Machine-learning estimates, not calculations

| Compound | Symmetry | System | Method | Remark | Result |
|---|---|---|---|---|---|
| GaP | F-43m | interstitial Sn in the 0 charge state, zinc-blende | estimated r2SCAN | - | migration barrier 0.91 eV |
| hexagonal La2O3 | - | complex of Ga at a La site and a S_O substitution | ML-HSE06 | - | binding energy for all-neutral constituents 1.24 eV |
| α-quartz SiO2 | - | N_O substitutional defect paired with one Ba atom in place of a host Si atom at nearest-neighbour distance | estimated HSE06 | - | binding energy (positive if they attract) (Ba_Si(+1) + N_O(0) → Ba_Si–N_O(+1)) 3.37 eV |
| HfSiO4 | I41/amd | interstitially diffusing Se, q = -2, zircon-type | estimated r2SCAN | - | rate-limiting migration barrier 0.57 eV |
| C | - | vacancy-mediated Hf_C (V_C partner) with charge -2, diamond-cubic | ML-predicted r2SCAN | - | migration barrier 7.97 eV |
| cubic BN | - | magnesium in place of one boron atom next to a vacancy on the boron site | ML-predicted HSE06 | shallow levels aren't counted | E(0/-1) − E_VBM 1.69 eV |
| rock-salt MgO | - | Be atom occupying a Mg site paired with Se replacing an O atom | ML-estimated HSE06 | - | binding energy (positive if they attract) (Be_Mg(+1) + Se_O(+2) → Be_Mg–Se_O(+3)) 1.68 eV |
| monoclinic HfO2 | - | F on O's site next to interstitial K | estimated HSE06 | - | energy released by the reaction F_O(+1) + K_i(+1) → F_O–K_i(+2) -0.14 eV |
| wurtzite AlN | P63mc | Fe on the Al site paired with substitutional Si on the Al sublattice | ML-HSE06 | - | energy gain upon Fe_Al(0) + Si_Al(+1) → Fe_Al–Si_Al(+1) 0.04 eV |
| monoclinic ZrO2 | P21/c | C_i-Fe_i complex | surrogate HSE06 | - | E_B (neutral) 1.41 eV |
| germanium | - | Zn substituting for Ge with one Zn atom in place of a host Ge atom as its nearest neighbour | surrogate HSE06 | - | complex binding energy for total charge -1 -0.11 eV |
| rhombohedral LaAlO3 | R-3c | one Li atom in place of a host Al atom and the C_O substitutional defect side by side | estimated HSE06 | - | binding energy (positive if they attract) (between neutral defects) 5.08 eV |